Estimates for ideal, clean interfaces

1. R-3 CaPtF6(01-12) on P-3m1 Ba5Nb4O15(0001): estimated r2SCAN+rVV10 interfacial work of separation 0.54 J/m2
2. Cr₅B₃(001)/CaGeN₂(001): estimated r2SCAN+rVV10 (remark: this method failed a lab check: work of separation) interfacial work of separation 3.85 J/m2